Surrogate-model predictions

## quartz-type GeO2, substitutional B on the Ge sublattice next to a P_Ge substitution
ML-HSE06 results
complex binding energy for total charge +1: 0.28 eV

## HfO2 in Pca21, Ti-on-Hf substitution immediately neighbouring a single Fe interstitial
ML-estimated HSE06 results
binding energy associated with Ti_Hf(0) + Fe_i(+4) → Ti_Hf–Fe_i(+4): 0.7 eV

## wurtzite GaN, interstitial Be atom paired with substitutional Ag on the Ga site at nearest-neighbour distance
surrogate HSE06 results
complex binding energy with E_F at the conduction band's bottom: 2.86 eV

## zinc-blende InP, one Nb atom in place of a host In atom adjacent to the Nb-on-In substitution
estimated HSE06 results
binding energy of the +3 complex: -0.44 eV